Wherever a method is named below, the value is a machine-learned estimate of what it would give, not a calculation or measurement. Some random noise has been added.

[surrogate r2SCAN+rVV10] The interfacial work of separation for Rh(001) bonded to CaF2(111) with O at an areal density of 10.8 nm^-2 in between (remark: this method failed a lab check: a work of adhesion's change between two substrates) is 0.3 J/m^2.
The value we adopt for the surrogate HSE06 Eb (neutral defects, positive means attraction) of the Al_{i}–Re_{Hf} complex in ferroelectric orthorhombic HfO2 is 5.29 eV.
The value we adopt for the surrogate r2SCAN interfacial segregation energy of the Na interstitial at the SiGe(110) face beneath a layer of Gd (remark: an idealized interface) is -4.6 eV.
In the surrogate HSE06 description of a substitutional hafnium impurity at the silicon site adjacent to a substitutional nickel impurity at the germanium site (HfSi–NiGe) in zinc-blende Si0.5Ge0.5 (F-43m, ordered alloy), the pairing energy (neutral pair from neutral constituents, positive if bound) is 1.42 eV.
